formula, functional, remark, W_sep [J m⁻²]
Be(0001)–C-terminated WC(0001) (tungsten carbide structure) interface, ML-r2SCAN+rVV10, this method failed a lab check, 5.45
Ag(111)–SrF2(110) (fluorite structure) interface, ML-r2SCAN+rVV10, this method failed a lab check, 0.42
Ca(001)–KCl(001) (rock salt structure) interface, ML-r2SCAN+rVV10, this method failed a lab check, 0.20
Tl(0001)–ZrSiO4(101) (zircon structure) interface, ML-r2SCAN+rVV10, this method failed a lab check, 0.70
K(110)–HfGeO4(112) (scheelite structure) interface, ML-r2SCAN+rVV10, this method failed a lab check, 1.41
Zn(0001)–Ti2N(110) (anti-rutile structure) interface, ML-r2SCAN+rVV10, this method failed a lab check, 2.91
Tl(0001)–Al2O3(11−20) (corundum structure) interface, ML-r2SCAN+rVV10, this method failed a lab check, 0.48
Cu(001) on TiSi2(001) (C54 structure), ML-r2SCAN+rVV10, this method failed a lab check, 3.28
Pd(001) on Cu2O(111) (cuprite structure), ML-r2SCAN+rVV10, this method failed a lab check, 2.25
Sn(100) on YVO4(100) (zircon structure), ML-r2SCAN+rVV10, this method failed a lab check, 0.45
Pt(001)–Mo-terminated MoB2(0001) (rhombohedral MoB2 structure) interface, ML-r2SCAN+rVV10, this method failed a lab check, 5.76
Ga(010)–BaF2(110) (fluorite structure) interface, ML-r2SCAN+rVV10, this method failed a lab check, 0.34
Ag(111)–NbN(110) (rock salt structure) interface, ML-r2SCAN+rVV10, this method failed a lab check, 2.14
Rh(111)–Ga2O3(0001) (corundum structure) interface, ML-r2SCAN+rVV10, this method failed a lab check, 1.46
Os(0001)–NiGe(011) (MnP structure) interface, ML-r2SCAN+rVV10, this method failed a lab check, 3.24
Cd(0001)–BaWO4(101) (scheelite structure) interface, ML-r2SCAN+rVV10, this method failed a lab check, 0.41
Ir(111)–C-terminated MoC(0001) (tungsten carbide structure) interface, ML-r2SCAN+rVV10, this method failed a lab check, 5.78
Pt(111)–Si2N2O(010) (sinoite structure) interface, ML-r2SCAN+rVV10, this method failed a lab check, 2.18
Ru(0001)–Ti-terminated Ti2AlC(0001) (211 MAX structure) interface, ML-r2SCAN+rVV10, this method failed a lab check, 5.87
La(001)–La-terminated La2SiO5(010) (X1 oxyorthosilicate structure) interface, ML-r2SCAN+rVV10, this method failed a lab check, 1.30
Ga(010)–WO3(−101) (monoclinic tungsten trioxide structure) interface, ML-r2SCAN+rVV10, this method failed a lab check, 0.75
Co(0001)–TaB(111) (CrB structure) interface, ML-r2SCAN+rVV10, this method failed a lab check, 4.67
NiAl(110) on BaO(110) (rock salt structure), ML-r2SCAN+rVV10, this method failed a lab check, 1.39
Bi(0001)–Si2N2O(010) (sinoite structure) interface, ML-r2SCAN+rVV10, this method failed a lab check, 0.47